Surrogate-model predictions for possibly hypothetical materials:

Calculations on a neutral barium vacancy in orthorhombic AlBa₂Rh₂ (Immm) (Ba-rich conditions) with ML-r2SCAN yield an energy of formation of 1.69 eV.